Estimated by a model fitted to DFT

| crystal | space group | system | method | remark | result |
|---|---|---|---|---|---|
| alpha-Al2O3 | R-3c | Be on Al's site next to interstitial H | estimated hybrid DFT (HSE06) | - | E_bind (Be_Al⁻ + Hᵢ⁻ ⇌ (Be_Al–Hᵢ)²⁻, energy released on pairing) -0.3 eV |
| 4H-SiC | P6₃mc, no. 186 | nearest-neighbor Cd_Si–Mg_Si pair | ML-predicted hybrid DFT (HSE06) | - | E_bind (Cd_Si⁻ + Mg_Si⁰ ⇌ (Cd_Si–Mg_Si)⁻, energy released on pairing) 0.34 eV |
| Y₂O₃ | Ia3̄, no. 206 | B hopping between interstitial positions, bixbyite, 1+ charge state | estimated DFT (r2SCAN) | - | migration barrier 1.34 eV |
| beta-Ga₂O₃ | C2/m, no. 12 | nearest-neighbor Si_Ga–Mnᵢ pair | surrogate hybrid DFT (HSE06) | shallow levels aren't counted | (2+/+) defect level above the top of the valence band 3.21 eV |
| C | Fd-3m | Si on C's site next to interstitial Cu | surrogate hybrid DFT (HSE06) | shallow levels aren't counted | (0/−) defect level above the top of the valence band 4.2 eV |
| wurtzite AlN | P6₃mc, no. 186 | nearest-neighbor C_N–Naᵢ pair | ML-hybrid DFT (HSE06) | - | E_bind (p-type limit, E_F = E_v, energy released on pairing) -1.13 eV |
| 2H-WSe₂ | - | nearest-neighbor Br_Se–Sn_W pair | surrogate hybrid DFT (HSE06) | - | E_bind (Br_Se⁺ + Sn_W⁻ ⇌ (Br_Se–Sn_W)⁰, energy released on pairing) 0.6 eV |
| m-HfO₂ | - | nearest-neighbor Cᵢ–Feᵢ pair | estimated hybrid DFT (HSE06) | - | E_bind (Cᵢ³⁻ + Feᵢ⁻ ⇌ (Cᵢ–Feᵢ)⁴⁻, energy released on pairing) 0.7 eV |
| α-quartz GeO₂ | P3₁21, no. 152 | nearest-neighbor Ti_Ge–Feᵢ pair | ML-estimated hybrid DFT (HSE06) | - | E_bind (Ti_Ge⁰ + Feᵢ⁺ ⇌ (Ti_Ge–Feᵢ)⁺, energy released on pairing) 0.12 eV |
| NiSi2 | Fm-3m | Pd migration by the vacancy mechanism, fluorite-type, on Si's site, paired with a vacancy of Si | ML-estimated DFT (r2SCAN) | - | migration barrier 1.78 eV |
| zinc-blende ZnS | F-43m | interstitial F next to interstitial Li | estimated hybrid DFT (HSE06) | - | E_bind (Fᵢ⁰ + Liᵢ⁺ ⇌ (Fᵢ–Liᵢ)⁺, energy released on pairing) 0.33 eV |
| zinc-blende GaAs | - | nearest-neighbor O_As–Mnᵢ pair | estimated hybrid DFT (HSE06) | shallow levels aren't counted | (2+/+) defect level above the top of the valence band 0.26 eV |
| tetragonal rutile SnO₂ | - | nearest-neighbor Si_Sn–V_O pair | ML-predicted hybrid DFT (HSE06) | shallow levels aren't counted | (2+/+) defect level above the top of the valence band 2.79 eV |
| wurtzite GaN | - | nearest-neighbor B_Ga–Sr_Ga pair | estimated hybrid DFT (HSE06) | - | E_bind (p-type limit, E_F = E_v, energy released on pairing) 1.03 eV |
| hexagonal La₂O₃ | P3̄m1, no. 164 | nearest-neighbor P_O–Sn_La pair | ML-predicted hybrid DFT (HSE06) | shallow levels aren't counted | (6+/4+) defect level above the top of the valence band 1.92 eV |
| diamond-cubic Ge | Fd3̄m, no. 227 | nearest-neighbor P_Ge–S_Ge pair | surrogate hybrid DFT (HSE06) | - | E_bind (n-type limit, E_F = E_c, energy released on pairing) 0.94 eV |